Predictions of a model fitted to DFT for real and hypothetical materials (not first-principles results):

Calculations on CdMo₂Cl₄ [No. 141] with ML-r2SCAN+U yield a mh of 4.4 mₑ.